# Values estimated by a neural network for materials that may not exist (not calculations)

When N vacancy in C6H4KNSe3 (P21/c) is calculated with ML-DD-RSH-CAM (remark: further charges may be stable), the charge-state transition level (0/−1) referenced to the VBM is 2.24 eV.